compound  method  remark  result
β-Ga₂O₃/β-Al₁.₂₅In₀.₅Ga₀.₂₅O₃ interface on a (2̄01) β-Al₀.₇₅Ga₁.₂₅O₃ substrate  an ML model of a dielectric-dependent hybrid+SOC  this method failed a lab check  ΔEc (β-Al₁.₂₅In₀.₅Ga₀.₂₅O₃ relative to β-Ga₂O₃) 0.56 eV
β-Al0.75Ga1.25O3/β-Al1.25Ga0.75O3 on β-Ga2O3(−201)  an ML model of a dielectric-dependent hybrid+SOC  this method failed a lab check  ΔEc (β-Al₁.₂₅Ga₀.₇₅O₃ relative to β-Al₀.₇₅Ga₁.₂₅O₃) 0.45 eV
β-Al₀.₇₅In₀.₅Ga₀.₇₅O₃/β-Al₁.₅In₀.₅O₃ interface on a (2̄01) β-In₀.₅Ga₁.₅O₃ substrate  an ML model of a dielectric-dependent hybrid+SOC  this method failed a lab check  ΔEc (β-Al₁.₅In₀.₅O₃ relative to β-Al₀.₇₅In₀.₅Ga₀.₇₅O₃) 0.69 eV
Ba₀.₅Pb₀.₅Hf₀.₅Ti₀.₅O₃/BiAl₀.₂₅Sc₀.₇₅O₃ interface on a (001) Sr₀.₅Pb₀.₅TiO₃ substrate  an ML model of a dielectric-dependent hybrid+SOC  this method failed a lab check  ΔEc (BiAl₀.₂₅Sc₀.₇₅O₃ relative to Ba₀.₅Pb₀.₅Hf₀.₅Ti₀.₅O₃) 0.23 eV
Ba₀.₅Ca₀.₅Hf₀.₂₅Sn₀.₇₅O₃/CaSnO₃ interface on a (001) LSAT substrate  an ML model of a dielectric-dependent hybrid+SOC  this method failed a lab check  ΔEc (CaSnO₃ relative to Ba₀.₅Ca₀.₅Hf₀.₂₅Sn₀.₇₅O₃) -0.32 eV
LaYO₃/BaSnO₃ interface on a (001) Ba₀.₅Ca₀.₅TiO₃ substrate  an ML model of a dielectric-dependent hybrid+SOC  this method failed a lab check  ΔEc (BaSnO₃ relative to LaYO₃) -3.90 eV
β-Al₀.₂₅Ga₁.₇₅O₃/β-Ga₂O₃ interface on a (010) β-Al₁.₅Ga₀.₅O₃ substrate  an ML model of a dielectric-dependent hybrid+SOC  this method failed a lab check  ΔEc (β-Ga₂O₃ relative to β-Al₀.₂₅Ga₁.₇₅O₃) -0.28 eV
LaGaO₃/CaSnO₃ interface on a (001) NaNbO₃ substrate  an ML model of a dielectric-dependent hybrid+SOC  this method failed a lab check  ΔEc (CaSnO₃ relative to LaGaO₃) -1.27 eV
LaLu₀.₇₅Y₀.₂₅O₃/KTa₀.₅Nb₀.₅O₃ interface on a (001) PrScO₃ substrate  an ML model of a dielectric-dependent hybrid+SOC  this method failed a lab check  ΔEc (KTa₀.₅Nb₀.₅O₃ relative to LaLu₀.₇₅Y₀.₂₅O₃) -3.59 eV
AgNbO₃/SrTiO₃ interface on a (001) BiScO₃ substrate  an ML model of a dielectric-dependent hybrid+SOC  this method failed a lab check  ΔEc (SrTiO₃ relative to AgNbO₃) 0.58 eV
CaSnO₃/PbTi₀.₂₅Ge₀.₇₅O₃ interface on a (001) AgTaO₃ substrate  an ML model of a dielectric-dependent hybrid+SOC  this method failed a lab check  ΔEc (PbTi₀.₂₅Ge₀.₇₅O₃ relative to CaSnO₃) -0.74 eV
β-Al₁.₂₅In₀.₅Ga₀.₂₅O₃/β-Al₁.₅Ga₀.₅O₃ interface on a (010) β-Al₀.₂₅Ga₁.₇₅O₃ substrate  an ML model of a dielectric-dependent hybrid+SOC  this method failed a lab check  ΔEc (β-Al₁.₅Ga₀.₅O₃ relative to β-Al₁.₂₅In₀.₅Ga₀.₂₅O₃) 1.14 eV